Estimates, from a fitted model

# ML-estimated band gap [eV]; ML-estimated formation enthalpy [eV/atom]; ML-estimated thermal conductivity [W/(m K)]; ML-estimated modulus of compression [GPa]; ML-estimated melting point [K]
Gd2Cr2SiO8: 3.56, -3.18, 2.95, 178, 2251
LaSbO4: 3.95, -2.67, 3.84, 111, 1971
Er3Sc5S12: 2.00, -2.24, 1.85, 79, 1760
cubic GaSb0.6As0.4 (P-43m): 0.64, -0.28, 11.4, 64, 1086
K2HPb2Br7: 3.28, -1.20, 0.333, 14.2, 584
KAsS2: 2.23, -0.73, 1.51, 15.2, 690
Bi4B2PtS10: 1.17, -0.41, 0.85, 38.5, 1041
Cu2Sn0.9Si0.1S3: 1.20, -0.43, 1.99, 72, 1055
CrRh2O6: 0.48, -1.22, 8.3, 207, 1479
CsNd2Na3Te5 (Cmcm): 1.77, -1.40, 0.68, 22.0, 1278
La0.98Bi1.02S3: 0.97, -1.37, 0.70, 60, 1417
RhBi2S4Cl: 0.83, -0.52, 1.01, 47.8, 1080
K2Mo2S2O11: 3.44, -1.84, 1.85, 25.9, 800
Cs2AgSbSe4: 1.56, -0.73, 0.444, 15.7, 860
CoBr: 2.18, -0.48, 3.02, 23.3, 899
Gd2MnC2S6O: 2.82, -1.33, 1.48, 53, 1213
Si0.7Ge0.3C: 2.85, -0.21, 133, 215, 2404
InCl3: 5.10, -1.40, 1.69, 13.4, 681
ZnCo0.3Cu0.7SO: 1.48, -1.01, 3.05, 96, 1310
Cs0.95Rb0.05SbTe2: 0.51, -0.58, 0.53, 17.3, 878
Cs2Zn3Se4: 3.19, -1.12, 0.85, 26.3, 1295
AgInCr2S6: 1.14, -0.71, 1.54, 77, 1313
ordered AlTe2S0.5Se0.5: 1.24, -0.55, 1.13, 24.5, 974
Rb3AsV2P11: 0.77, -0.49, 2.33, 27.6, 1083